Within ML-r²SCAN+rVV10, a film of Nb(110) on graphite-type C(0001) (remark: this method failed a lab check) is found to have an ideal work of separation (W_sep) of 1.36 J m-2.
Within ML-HSE06 + spin-orbit coupling, the GeSn (Sn content 12.5%)/Ir heterojunction on Si0.03Ge0.97(001) (remark: this method failed a lab check) is found to have a valence band offset of the first layer with respect to the second layer of 0.99 eV.
Pm-3m YAg(110) on Fm-3m InTe(111) was studied in ML-r²SCAN+rVV10 (remark: this method failed a lab check), where its separation work equals 1.94 J m-2.
Within ML-r²SCAN+rVV10, a-(B2O3)0.414(MgO)0.486(SiO2)0.086(P2O5)0.014 (remark: a learned potential made the glass) is found to have a formation energy relative to the pure elements of -2.71 eV/atom.